Rough figures, taken from calculations and perturbed at random

approximate HSE06 predicts that the B_Mg-Ti_Mg complex in B1 MgO (remark: B_Mg–Ti_Mg can rearrange into a lower defect) has an E_bind (isolated defects minus complex) for B_Mg (q = +1) + Ti_Mg (q = +1) → (B_Mg–Ti_Mg) (q = +2) of -0.06 eV.